Approximate values from a learned model

GaSb/In0.25Al0.75As0.25P0.75 heterostructure, (001) orientation, at the in-plane lattice constant of In0.375Al0.625As; ML-HSE06 + SOC (remark: this method failed a lab check); electron barrier from the first layer into the second -0.34 eV
Sn0.0625Si0.9375/Ge0.71875Si0.28125 heterostructure, (001) orientation, at the in-plane lattice constant of Si0.25Ge0.75; ML-HSE06 + SOC (remark: this method failed a lab check); electron barrier from the first layer into the second 0.53 eV
MgSe0.625Te0.375/Hg0.1875Cd0.8125Se on InP(001); ML-HSE06 + SOC (remark: this method failed a lab check); electron barrier from the first layer into the second -1.57 eV
Al0.625Ga0.375As0.5P0.375Sb0.125/MgSe0.6875S0.3125 heterostructure, (001) orientation, at the in-plane lattice constant of GaAs; ML-HSE06 + SOC (remark: this method failed a lab check); electron barrier from the first layer into the second 0.07 eV
In0.875Ga0.125As0.8125P0.1875/Al0.8125In0.1875As heterostructure, (001) orientation, at the in-plane lattice constant of GaSb; ML-HSE06 + SOC (remark: this method failed a lab check); electron barrier from the first layer into the second 0.84 eV
Ga0.625Al0.375P/Al0.0625Ga0.9375As0.9375P0.0625 heterostructure, (001) orientation, at the in-plane lattice constant of GaAs; ML-HSE06 + SOC (remark: this method failed a lab check); electron barrier from the first layer into the second 0.13 eV
GaSb/Ga0.375Al0.625Sb heterostructure, (001) orientation, at the in-plane lattice constant of InAs; ML-HSE06 + SOC (remark: this method failed a lab check); electron barrier from the first layer into the second 0.38 eV
Al0.875Ga0.125As0.1875P0.6875Sb0.125/In0.1875Al0.125Ga0.6875As0.0625P0.9375 heterostructure, (001) orientation, at the in-plane lattice constant of GaAs; ML-HSE06 + SOC (remark: this method failed a lab check); electron barrier from the first layer into the second 0.29 eV
GaAs/ZnTe0.5625S0.4375 heterostructure, (001) orientation, at the in-plane lattice constant of Al0.125Ga0.875As; ML-HSE06 + SOC (remark: this method failed a lab check); electron barrier from the first layer into the second 0.46 eV
GaSb0.3125As0.6875/Al0.125Ga0.875As0.1875Sb0.8125 heterostructure, (001) orientation, at the in-plane lattice constant of GaSb; ML-HSE06 + SOC (remark: this method failed a lab check); electron barrier from the first layer into the second 0.47 eV
GaAs/In0.8125Al0.1875As0.375P0.625 heterostructure, (001) orientation, at the in-plane lattice constant of In0.375Al0.625As; ML-HSE06 + SOC (remark: this method failed a lab check); electron barrier from the first layer into the second 0.10 eV
GaSb/Ga0.5Al0.5N heterostructure, (0001) orientation, at the in-plane lattice constant of GaN; ML-HSE06 + SOC (remark: this method failed a lab check); electron barrier from the first layer into the second 0.54 eV
Ga0.3125Al0.6875P/AlAs heterostructure, (001) orientation, at the in-plane lattice constant of GaAs; ML-HSE06 + SOC (remark: this method failed a lab check); electron barrier from the first layer into the second 0.29 eV
Ga0.625Al0.375P/GaAs heterostructure, (001) orientation, at the in-plane lattice constant of AlAs; ML-HSE06 + SOC (remark: this method failed a lab check); electron barrier from the first layer into the second 0.05 eV
InP0.6875As0.3125/InP heterostructure, (110) orientation, at the in-plane lattice constant of AlAs0.4375Sb0.5625; ML-HSE06 + SOC (remark: this method failed a lab check); electron barrier from the first layer into the second 0.08 eV
Al0.875In0.125As/Ga0.125Al0.875P heterostructure, (001) orientation, at the in-plane lattice constant of GaAs; ML-HSE06 + SOC (remark: this method failed a lab check); electron barrier from the first layer into the second -0.42 eV
GaP0.6875As0.3125/Al0.0625Ga0.9375As0.75Sb0.25 heterostructure, (001) orientation, at the in-plane lattice constant of InP; ML-HSE06 + SOC (remark: this method failed a lab check); electron barrier from the first layer into the second -0.09 eV
Cd0.5Mg0.5Se0.375Te0.625/CdSe0.5Te0.5 on GaSb(001); ML-HSE06 + SOC (remark: this method failed a lab check); electron barrier from the first layer into the second -0.58 eV
Zn0.75Cd0.25S0.0625Te0.9375/CdSe0.5625S0.4375 heterostructure, (001) orientation, at the in-plane lattice constant of InAs; ML-HSE06 + SOC (remark: this method failed a lab check); electron barrier from the first layer into the second -1.04 eV
Ge0.5625Si0.4375/Ga0.5625In0.4375P heterostructure, (001) orientation, at the in-plane lattice constant of In0.25Al0.75As; ML-HSE06 + SOC (remark: this method failed a lab check); electron barrier from the first layer into the second 0.43 eV
In0.3125Ga0.6875As0.4375P0.5625/Ga0.625Al0.375As heterostructure, (001) orientation, at the in-plane lattice constant of GaAs; ML-HSE06 + SOC (remark: this method failed a lab check); electron barrier from the first layer into the second 0.29 eV
CdSe/In0.125Al0.1875Ga0.6875As heterostructure, (001) orientation, at the in-plane lattice constant of GaSb; ML-HSE06 + SOC (remark: this method failed a lab check); electron barrier from the first layer into the second 0.11 eV
CdSe0.1875S0.8125/In0.1875Al0.75Ga0.0625As0.625Sb0.375 heterostructure, (110) orientation, at the in-plane lattice constant of GaAs; ML-HSE06 + SOC (remark: this method failed a lab check); electron barrier from the first layer into the second 0.68 eV
Hg0.0625Zn0.9375S0.1875Se0.8125/Zn0.875Mg0.125S0.375Se0.625 heterostructure, (110) orientation, at the in-plane lattice constant of Ge; ML-HSE06 + SOC (remark: this method failed a lab check); electron barrier from the first layer into the second 0.18 eV